Neural-network predictions for known or invented materials (not first-principles results):

At the ML-r²SCAN level, NbSnCo₃ (Pm3̄m) shows a stiffness matrix element C44 of 107 GPa.

At the ML-r2SCAN+U level, Ge₂Si₂O₇ (C2) shows a stiffness matrix element C44 of 36 GPa.

According to ML-r²SCAN, La3ZnSn3PdRh (P-62m) has a stiffness matrix element C44 of 45 GPa.

According to ML-r²SCAN, Cu₃La₅ (P4/mmm) has a stiffness matrix element C44 of 20 GPa.

At the ML-r²SCAN level, GaOF (P2₁/c) shows a stiffness matrix element C44 of 61 GPa.

According to ML-r²SCAN, Pt2Zr4GaAl3 (C222) has a stiffness matrix element C44 of 70 GPa.

At the ML-r²SCAN level, AlRu₃Sc₂ (Cmmm) shows a stiffness matrix element C44 of 69 GPa.

At the ML-r²SCAN level, Pd6Mg5 (Immm) shows a stiffness matrix element C44 of 51 GPa.

At the ML-r²SCAN level, Sm(OH)2Br (Pnma) shows a stiffness matrix element C44 of 25 GPa.

According to ML-r2SCAN+rVV10, Ta₁₀H₁₀LiNO₃ (C2) has a stiffness matrix element C44 of 103 GPa.

At the ML-r²SCAN level, MgBaB₂O₅ (C2) shows a stiffness matrix element C44 of 17 GPa.

According to ML-r2SCAN+U, CoFe₂P₂O₈ (P2₁/c) has a stiffness matrix element C44 of 48 GPa.

At the ML-r2SCAN+rVV10 level, Cu₈InMn₂Ba₂Te₉S₅ (Cmc2₁) shows a stiffness matrix element C44 of 18 GPa.

At the ML-r²SCAN level, Cu₆Ir₄Cs (I4̄2m) shows a stiffness matrix element C44 of 34 GPa.

At the ML-r²SCAN level, Mo₂Bi₃Sc₉P (C2/c) shows a stiffness matrix element C44 of 47 GPa.

According to ML-r²SCAN, La₂SrBa₈ (C2/m) has a stiffness matrix element C44 of 8 GPa.

According to ML-r²SCAN, Sn₂InSbTe₅ (Cmc2₁) has a stiffness matrix element C44 of 9 GPa.

According to ML-r²SCAN, PdAu₂AlLa₆ (R3) has a stiffness matrix element C44 of 15 GPa.

According to ML-r²SCAN, V₂PaSc₃Sr₂O₁₃ (P1̄) has a stiffness matrix element C44 of 75 GPa.

At the ML-r²SCAN level, WBiBaNaO₆ (P2₁/m) shows a stiffness matrix element C44 of 33 GPa.

At the ML-r²SCAN level, Cs2PuGa6Hg3O15 (Imma) shows a stiffness matrix element C44 of 35 GPa.

At the ML-r2SCAN+rVV10 level, TiTe2 (R-3m) shows a stiffness matrix element C44 of 7 GPa.

At the ML-r²SCAN level, Zn₂MnSr₂As₂O₂ (I4/mmm) shows a stiffness matrix element C44 of 40 GPa.

According to ML-r²SCAN, BiSnSc₂ (Cmcm) has a stiffness matrix element C44 of 31 GPa.

According to ML-r²SCAN, LaB6 (Pm-3m) has a stiffness matrix element C44 of 91 GPa.

At the ML-r²SCAN level, ZnAu₂Ag₂Ba (Cmmm) shows a stiffness matrix element C44 of 22 GPa.

At the ML-r²SCAN level, Co₅Zr₄Dy (P4/mmm) shows a stiffness matrix element C44 of 61 GPa.

At the ML-r²SCAN level, PdNi₄Cu₄Ca (P4₂/n) shows a stiffness matrix element C44 of 63 GPa.

According to ML-r²SCAN, AuCu₃InSc₂Hf₆ (Amm2) has a stiffness matrix element C44 of 47 GPa.

At the ML-r²SCAN level, Sb₅RhSe₄ (I4/mmm) shows a stiffness matrix element C44 of 11 GPa.

According to ML-r²SCAN, Ca₂TcO (Cmmm) has a stiffness matrix element C44 of 29 GPa.

At the ML-r²SCAN level, CdSeO₄ (Cmcm) shows a stiffness matrix element C44 of 27 GPa.